Machine-learning estimates, not calculations

Q: What does ML-predicted r2SCAN+rVV10 give for a film of Pnma YAlO3(100) on F-43m TbNiSb(110)?
A: The ideal work of separation is 1.45 J m-2.

Q: What does ML-predicted r2SCAN+rVV10 give for a film of P63/mmc Ti3Al(0001) on P21/m ZrTe3(001)?
A: The ideal work of separation is 1.86 J m-2.

Q: What does ML-predicted r2SCAN+rVV10 give for a film of Im-3m W(110) on I-42d CuBS2(101) (remark: this method failed a lab check: work of separation)?
A: The ideal work of separation is 2.85 J m-2.

Task: estimate the ML-predicted r2SCAN+rVV10 result for Hf(0001)/CaO(001) (remark: this method failed a lab check: a work of adhesion's change between two substrates).
Answer: ideal work of separation 1.03 J m-2